To the reader: each result here is what a machine-learned model estimates the named functional would give, not a calculation or measurement. Some random noise has been added.

Using surrogate HSE06, we find that the complex binding energy for neutral defects (energy cost of separating the pair) for a defect pair of a Se atom occupying an O lattice site and interstitial Zr (Se_O–Zrᵢ) in quartz-type GeO₂ is about -0.05 eV.
In this work, the pair binding energy for a single Cl atom replacing Se and the Re-on-W substitution side by side in 1L WSe₂ (remark: all defects neutral) at the surrogate HSE06 level is about 1.8 eV.
Here the complex binding energy for neutral pair from neutral constituents (positive means attraction) for the chlorine–nickel complex (ClSi–NiSi) in diamond cubic Si (Fd-3m) is given by surrogate HSE06 as 1.9 eV.
We report the surrogate r²SCAN segregation energy (minimum dopant energy over interface sites minus its energy within the semiconductor) for an interface between Cu₃Se₂ and Si (110) containing a single Te atom replacing Si (remark: an idealized interface) as -2.5 eV.
For the N_Ge substitutional defect at the interface of Ge (110) with an overlayer of Lu₃Si₅ (AlB2 type with ordered vacancies) (remark: an idealized interface), the surrogate r²SCAN segregation energy per dopant atom is -2.81 eV.
As for the Se-Sr pair (SeSi–SrSi) in zinc-blende Si₀.₅Ge₀.₅ (F4̄3m, long-range-ordered alloy), the binding energy (positive if they attract) (between neutral defects) with surrogate HSE06 comes out at about 1.7 eV.
For an interstitial Fe atom where Li meets Ge (110) (remark: an idealized interface), the surrogate r²SCAN segregation energy (best interface site versus semiconductor bulk, negative values favour pile-up) is about -1.17 eV.
The value we adopt for the surrogate HSE06 association energy for neutral defects (positive if bound) of a substitutional Sc impurity at the Ge site complexed with a substitutional Nb impurity at the Si site (ScGe–NbSi) in zinc-blende Si0.5Ge0.5 (F-43m, an ordered alloy) is 3.1 eV.
